# Values estimated by a neural network for possibly hypothetical materials

According to ML-r2SCAN, trigonal V2GdCs3O8 (space group P-3m1, No. 164) (remark: without LO-TO splitting) has a highest optical phonon frequency at Γ of 936 1/cm.

At the ML-r2SCAN level, a stack with a mixed oxide of tin (75%) and bismuth (25%) between amorphous SiO2 and amorphous HfO2 (remark: a learned potential made the glass; this method failed a lab check; the HfO2 is largely crystalline) shows a ΔV_T of -0.212 V.

According to ML-r2SCAN+rVV10, the (001) surface of Pa3IO8 (space group C2/m) has an ionisation energy of 5.96 eV.

According to ML-r2SCAN with HSE06 band edges, a H interstitial defect (H_i) in tetragonal CdLiKTe2 (space group I-4m2, No. 119) (in the growth regime where the defect forms most readily) (remark: further charges may be stable) has a ΔH_f (E_F = E_VBM + E_g/2) of 2.05 eV.

At the ML-r2SCAN level, the (001) surface plane of orthorhombic Ir4RhW (space group Cmmm, No. 65) shows an E_surf of 2.86 J m⁻².

At the ML-r2SCAN+rVV10 level, a-Se46Te44As10 (remark: a learned potential made the glass) shows a Young's modulus of 16.4 GPa.

According to ML-r2SCAN, the (101) surface of C3H4BrCdN3S (space group P21/c) has an E_surf of 0.13 J m⁻².

According to ML-r2SCAN, hexagonal SrP2O6 (space group P63/mcm, No. 193) (temp. 300 K) has a lattice thermal conductivity κ_pure of isotopically pure material of 9.5 W/(m K).

According to ML-PBEsol, orthorhombic Ir6NiFe5 (space group Cmmm, No. 65) has a shear modulus of elasticity of 152 GPa.

At the ML-r2SCAN level, Li2Pt2H (space group P4/mmm) shows a shear modulus of elasticity of 49 GPa.

At the ML-r2SCAN+rVV10 level, triclinic C12H22Be12Cl12N4 (space group P-1, No. 2) shows a m_h of 9.0 m_0.

At the ML-r2SCAN level, crystalline Hf3Al on amorphous HfO2 with 7 O/nm² between them (remark: a learned potential made the glass; this method failed a lab check) shows a Φ_m,eff of 3.54 eV.

At the ML-r2SCAN+rVV10 with HSE06 band edges level, a Pt(111) contact to 1L HfSe2 (remark: this method failed a lab check) shows an n-SBH of 0.49 eV.

According to ML-r2SCAN with HSE06 band edges, a Ti5Sn3 contact on GaN(0001) (remark: this method failed a lab check) has an n-SBH of 0.31 eV.

According to ML-GW (G0W0 from r2SCAN), rhombohedral ScAlLu2O6 (space group R-3, No. 148) has an estimated bandgap of 7.34 eV.

According to ML-r2SCAN, a-La2O3-SrO (30.5 mol% SrO, balance La2O3) (remark: a learned potential made the glass) has a static relative permittivity of 23.7.